Task: estimate the ML-r2SCAN+rVV10 result for Al₃₇Ge₃₄N₂₉ glass (2.801 g/cm3) (remark: a learned potential made the glass).
Answer: per-atom formation energy -0.74 eV atom⁻¹

Q: What does ML-r2SCAN+rVV10 give for amorphous Si98Ta2 oxide (remark: a learned potential made the glass)?
A: The per-atom formation energy is -2.98 eV atom⁻¹.

Task: estimate the ML-r2SCAN+rVV10 result for Ga₅₆Si₁₈Te₂₆ glass (remark: a learned potential made the glass).
Answer: per-atom formation energy -0.01 eV atom⁻¹

Task: estimate the ML-r2SCAN+rVV10 result for SnO₂-ZnO-ZrO₂-In₂O₃ glass (30.6 mol% ZnO, 27.6 mol% ZrO₂ and 2 mol% In₂O₃, balance SnO₂) (remark: a learned potential made the glass).
Answer: per-atom formation energy -2.28 eV atom⁻¹

Task: estimate the ML-r2SCAN+rVV10 result for Hf₀.₈₂Ta₀.₁₂Al₀.₀₆O₂.₀₃ glass (remark: a learned potential made the glass).
Answer: per-atom formation energy -3.62 eV atom⁻¹

Q: What does ML-r2SCAN+rVV10 give for a-In26.1Zn13.7Ga3O57.3 (remark: a learned potential made the glass)?
A: The per-atom formation energy is -1.72 eV atom⁻¹.

Q: What does ML-r2SCAN+rVV10 give for amorphous Ge22S39Te39 (remark: a learned potential made the glass)?
A: The per-atom formation energy is -0.11 eV atom⁻¹.

Q: What does ML-r2SCAN+rVV10 give for Ge₁₀P₅₉Sb₅Ti₂₆ glass (remark: a learned potential made the glass)?
A: The per-atom formation energy is -0.43 eV atom⁻¹.

Task: estimate the ML-r2SCAN+rVV10 result for As₁₃Sb₄₃Te₄₄ glass (remark: a learned potential made the glass).
Answer: per-atom formation energy 0.05 eV atom⁻¹

Q: What does ML-r2SCAN+rVV10 give for amorphous Hf49Al27W24 oxide (remark: a learned potential made the glass)?
A: The per-atom formation energy is -3.14 eV atom⁻¹.

Q: What does ML-r2SCAN+rVV10 give for Si₇₉Ti₂₁ glass (2.305 g/cm3) (remark: a learned potential made the glass)?
A: The per-atom formation energy is 0.07 eV atom⁻¹.

Task: estimate the ML-r2SCAN+rVV10 result for Ba₁₅S₅₂Te₃₃ glass (remark: a learned potential made the glass).
Answer: per-atom formation energy -0.43 eV atom⁻¹

Task: estimate the ML-r2SCAN+rVV10 result for SnO₂-In₂O₃-MgO glass (34.1 mol% MgO and 17.6 mol% In₂O₃, balance SnO₂) (remark: a learned potential made the glass).
Answer: per-atom formation energy -2.03 eV atom⁻¹

Task: estimate the ML-r2SCAN+rVV10 result for amorphous Ta38P38Ge24 oxide (remark: a learned potential made the glass).
Answer: per-atom formation energy -2.47 eV atom⁻¹

Q: What does ML-r2SCAN+rVV10 give for amorphous As54Si40Zn6 oxide (remark: a learned potential made the glass)?
A: The per-atom formation energy is -2.13 eV atom⁻¹.

Q: What does ML-r2SCAN+rVV10 give for La₂₈Sb₁₀Se₆₂ glass (remark: a learned potential made the glass)?
A: The per-atom formation energy is -1.37 eV atom⁻¹.

Q: What does ML-r2SCAN+rVV10 give for amorphous Mg87Bi13 oxide (remark: a learned potential made the glass)?
A: The per-atom formation energy is -2.57 eV atom⁻¹.

Task: estimate the ML-r2SCAN+rVV10 result for Al₂O₃-doped MgO glass (22.7 mol% Al₂O₃) (remark: a learned potential made the glass).
Answer: per-atom formation energy -3.03 eV atom⁻¹

Task: estimate the ML-r2SCAN+rVV10 result for Ag₇Se₇₁Te₂₂ glass (remark: a learned potential made the glass).
Answer: per-atom formation energy 0.10 eV atom⁻¹

Q: What does ML-r2SCAN+rVV10 give for TeO₂-Nb₂O₅-GeO₂-Al₂O₃ glass (13.9 mol% Nb₂O₅, 12.7 mol% GeO₂ and 1.7 mol% Al₂O₃, balance TeO₂) (remark: a learned potential made the glass)?
A: The per-atom formation energy is -1.68 eV atom⁻¹.

Task: estimate the ML-r2SCAN+rVV10 result for Ge₄₂In₁₅Se₁₀Te₃₃ glass (remark: a learned potential made the glass).
Answer: per-atom formation energy -0.05 eV atom⁻¹

Task: estimate the ML-r²SCAN result for B₈₁Fe₃Zr₁₆ glass (remark: a learned potential made the glass).
Answer: per-atom formation energy -0.30 eV atom⁻¹

Task: estimate the ML-r2SCAN+rVV10 result for amorphous Ge14S59Te27 (remark: a learned potential made the glass).
Answer: per-atom formation energy -0.04 eV atom⁻¹

Q: What does ML-r2SCAN+rVV10 give for Al₂O₃-MgO-SiO₂ glass (31.3 mol% MgO and 19.4 mol% SiO₂, balance Al₂O₃) (remark: a learned potential made the glass)?
A: The per-atom formation energy is -3.14 eV atom⁻¹.